Compound; Symmetry; System; Method; Remark; Result
Cd4SbPI2; Pc; -; ML-r2SCAN+rVV10; -; me* 0.150 mₑ
Y0.58N0.33H0.09 glass (mass density 2.411 g cm⁻³); -; -; ML-r2SCAN+rVV10; a learned potential made the glass; ΔE_form -1.19 eV/atom
amorphous La60Al25Si15 oxide; -; -; an ML model of a learned potential; -; mass density 5.07 g cm⁻³
TaO(IO3); Pca2_1; -; ML-r2SCAN+rVV10; -; estimated bandgap 2.01 eV
Mo3Ni on top of a-ZrO2, interfacial oxygen 4.5 nm⁻²; -; -; ML-r²SCAN; "a learned potential made the glass; this method failed a lab check"; effective work function of the metal on the dielectric 4.34 eV
hafnium nickel phosphide (Hf3Ni3P4); I-43d; -; ML-r²SCAN; -; static εr 38.6
calcium bismuth oxide (CaBi2O4); C2/c; -; ML-r²SCAN; -; clamped-ion dielectric permittivity ε(∞) 4.40
BaNi7; Fm-3m; -; ML-r²SCAN; -; plasma frequency ωp 3.65 eV
NbRh/Si(001) Schottky junction, with As segregation; -; -; ML-r2SCAN with HSE06 band edges; this method failed a lab check; n-type Schottky barrier height 0.45 eV
Si0.5Ba0.3Al0.12Mg0.08O1.56 glass; -; -; ML-r2SCAN+rVV10; a learned potential made the glass; mass density 3.63 g cm⁻³
yttrium aluminum selenide (Y5Al3Se12); Ia-3d; substitutional C impurity at the Se site (C_Se), at the chemical potential limit most favorable to the defect; ML-r2SCAN+rVV10 with HSE06 band edges; further charges may be stable; defect formation energy with EF halfway between the VBM and CBM 3.42 eV
glassy Fe0.75P0.16Mo0.05B0.04; -; -; ML-r²SCAN; "a learned potential made the glass; the modulus is about 15% above a fully relaxed glass's"; Young's modulus 150 GPa